The numbers that follow are not calculations or measurements: all are machine-learned estimates of what the specified method would give. Some random noise has been added.

The entry for the HfGa2 (relaxed from COD 1522868)/Ge(001) heterointerface hosting a single C atom replacing Ge (remark: an idealized interface) records the estimated r2SCAN bulk-to-interface transfer energy (dopant energy at the best interface site minus that in the semiconductor) as -1.3 eV.
For the dopant segregation energy for an interface between amorphous Tb2O3 and Si(001) containing Ga substituting for Si (remark: an idealized interface; a learned potential made the glass), the estimated r2SCAN value is 0.07 eV.
Estimated r2SCAN best-site segregation energy for a single N interstitial located at the Si(111)/Zr5Si3 boundary (remark: an idealized interface): -2.8 eV.
Based on estimated r2SCAN, the bulk-to-interface segregation energy for the V2Ga5 (relaxed from COD 9008112)/SiGe(001) heterointerface hosting a single Ta interstitial (remark: an idealized interface) is estimated at about -2.02 eV.
Estimated r2SCAN puts the dopant segregation energy for H at an interstitial site at an interface site in the MoSi2/Ge(001) stack (remark: an idealized interface) at -0.9 eV.
We report the estimated r2SCAN segregation energy (final minus initial energy as the dopant leaves the semiconductor interior for the best interface site) for interstitial C at the interface between Lu and Si(111) (remark: an idealized interface) as -3.11 eV.
Entry for PdIn on Ge(001) with N on the Ge sublattice at the interface (remark: an idealized interface): estimated r2SCAN segregation energy (dopant energy at the best interface site minus that inside the semiconductor) = -1.7 eV.
Density functional theory with estimated r2SCAN puts the segregation energy per dopant atom for the C interstitial at the interface between Ir and SiGe(110) (remark: an idealized interface) at -3.14 eV.
We report the estimated r2SCAN minimum segregation energy (interface minus semiconductor interior, at the most favourable site) for an extra Cl atom between lattice sites at the buried interface of VSi2-covered Si(110) (remark: an idealized interface) as -3.6 eV.
Here the solute segregation energy (energy with the dopant at its preferred interface site less that with it in the semiconductor) for Cl at an interstitial site at the interface between Zn and Si(110) (remark: an idealized interface) is given by estimated r2SCAN as -1.89 eV.
Note that the estimated r2SCAN interface segregation energy for an extra Ru atom between lattice sites placed at the Bi-on-Ge(111) interface (remark: an idealized interface) is -1.3 eV.
Within the estimated r2SCAN approximation, the interfacial segregation energy (energy at the preferred interface site, taking the semiconductor interior as zero) for C on a host lattice site at the boundary between SiGe(110) and a film of Zr5Ge3 (Mn5Si3 type) (remark: an idealized interface) takes the value -2.1 eV.
For the best-site segregation energy of Ga on Si(111) with the Sn_Si substitutional defect at the interface (remark: an idealized interface), estimated r2SCAN yields -0.1 eV.
Our estimated r2SCAN estimate of the bulk-to-interface transfer energy (dopant energy at the best interface site minus that in the semiconductor) for substitutional Sb on the Ge site where NiGe meets Ge(001) (remark: an idealized interface) is -1.1 eV.
The bulk-to-interface segregation energy for an interstitial C atom at an interface site in the Eu (bcc)/Si(001) stack (remark: an idealized interface), according to estimated r2SCAN, is -5.26 eV.
Estimated r2SCAN puts the segregation energy per atom (most stable interface position minus a position inside the semiconductor) for Cl at an interstitial site at the buried interface of amorphous Zr0.9Al0.1O1.95-covered Si(001) (remark: an idealized interface; a learned potential made the glass) at about -5.4 eV.
